Predictions of a model fitted to DFT for known or invented materials.

ML-r2SCANh predicts that LuGa3N4 (Cm) has a static dielectric constant of 10.9.

ML-DFT-r2SCAN gives trigonal Ac1 O6 Sc1 Te1 (P3̄1c, #163) a static dielectric constant of 13.7.

ML-r2SCAN and PBEsol+U gives Sr2ZnAs2 (Cmc21) a static dielectric constant of 17.5.

ML-DFT-r2SCAN gives rhombohedral Li2 O6 Os1 Zn1 (R3, #146) a static dielectric constant of 28.0.